Machine-learning estimates, not calculations

## trigonal MgAl2C2(0001)/trigonal MgBe2N2(0001) junction
ML-estimated r²SCAN+rVV10 results
work of separation per unit area: 0.53 J/m²

## cubic ZrB12(111)/orthorhombic GdAlO3(110) junction
ML-estimated r²SCAN+rVV10 results
remark: this method failed a lab check: work of separation
work of separation per unit area: 2.08 J/m²